Properties predicted by machine learning for materials that may not exist (not first-principles results)

Cd2SiS4 (space group I-4), neutral S vacancy, S-rich by ML-r²SCAN => E_form 2.74 eV
ordered Sn0.75Ge0.25Te (space group R3m), neutral Te vacancy (VTe), Te-rich regime by ML-r2SCAN+rVV10 => E_form 2.08 eV
Ca2GeO4 (space group P2_1/c), neutral Ge vacancy (VGe), Ge-rich regime by ML-r²SCAN => E_form 8.78 eV
LaAlNi2Au (space group P4/mmm), neutral Au vacancy (VAu), Au-rich regime by ML-r²SCAN => E_form 1.74 eV
TbHgCd (space group P-62m), neutral Cd vacancy (VCd), Cd-rich regime by ML-r²SCAN => E_form 1.27 eV
MnFeSe2 (space group P-4m2), neutral Se vacancy (VSe), Se-rich regime by ML-r²SCAN => E_form 3.62 eV
TiP (space group I4_1md), neutral Ti vacancy (VTi), Ti-rich regime by ML-r²SCAN => E_form 3.78 eV
TaAuBe (space group Pnma), neutral Be vacancy, Be-rich by ML-r²SCAN => E_form 1.67 eV
Cu2MgSnSe4 (space group Pmn21), neutral Se vacancy, Se-rich by ML-r²SCAN => E_form 1.96 eV
HReO4 (space group I41/a), neutral O vacancy, O-rich by ML-r2SCAN+rVV10 => E_form 3.45 eV
Rh2ZrP (space group I4/mmm), neutral Rh vacancy (VRh), Rh-rich regime by ML-r²SCAN => E_form 1.17 eV
Ni2SbSe3 (space group R-3m), neutral Se vacancy (VSe), Se-rich regime by ML-r²SCAN => E_form 1.78 eV
Ta6Ni7Sn7 (space group R3), neutral Ni vacancy (VNi), Ni-rich regime by ML-r²SCAN => E_form 1.92 eV
LaYSi (space group I4/mmm), neutral Si vacancy (VSi), Si-rich regime by ML-r²SCAN => E_form 2.72 eV
Sr2AuN (space group Cmcm), neutral N vacancy (VN), N-rich regime by ML-r2SCAN+rVV10 => E_form 0.90 eV
VBrTe3 (space group R-3c), neutral Br vacancy (Vac(Br)), Br-rich regime by ML-r2SCAN+U => E_form 2.39 eV